However they are worded, all statements below give machine-learned estimates of the named method's results, not calculations or measurements. Some random noise has been added.

For a complex of Ru incorporated on the Zn sublattice and the Hf interstitial in zinc-blende ZnTe, ML-estimated HSE06 gives the association energy (neutral defects, positive if bound) as 2.3 eV.
ML-estimated HSE06 | Li on Ti's site next to interstitial Ru in tetragonal SrTiO3 (I4/mcm) | binding energy (positive if they attract) (between neutral defects) | 5.6 eV
The ML-estimated HSE06 number for the binding energy of the complex (energy cost of separating the pair) for neutral pair from neutral constituents of the chromium-gold pair (Cr_i–Au_i) in m-HfO2 is 2.7 eV.
For reference, the ML-estimated HSE06 binding energy (positive if they attract) (between neutral defects) for an As–Nb defect pair (As$_{\mathrm{O}}$–Nb$_{\mathrm{i}}$) in o-HfO$_{2}$ (Pca2$_{1}$, No. 29) is about 4.3 eV.
If ML-estimated HSE06 is used for the Ni_i-Ni_C associate in cubic diamond (C), the resulting pair binding energy (energy cost of separating the pair) for neutral pair from neutral constituents is about 5.14 eV.
The E_b for neutral pair from neutral constituents (> 0 is attractive) that ML-estimated HSE06 assigns to the Mo-Pt pair (Mo_C–Pt_C) in diamond (C) is 0.9 eV.
Next is the V_{Ga}–Sr_{Ga} complex in gallium(III) antimonide-I, where ML-estimated HSE06 puts the complex binding energy (neutral pair from neutral constituents, energy cost of separating the pair) at 1.57 eV.
[ML-estimated HSE06] The binding energy (energy cost of separating the pair) for neutral defects for N substituting for F complexed with Zr substituting for Ca in cubic CaF2 (Fm-3m) is about 6.2 eV.
If you need the pairing energy for neutral defects (positive if bound) for a beryllium-for-gallium substitution paired with a selenium-for-arsenic substitution in GaAs, ML-estimated HSE06 gives 1.5 eV.
Modelling Ga on B's site next to interstitial Ru in cubic BAs (F-43m) with ML-estimated HSE06, one finds that the binding energy of the complex for neutral pair from neutral constituents (energy released on pairing) is 0.81 eV.
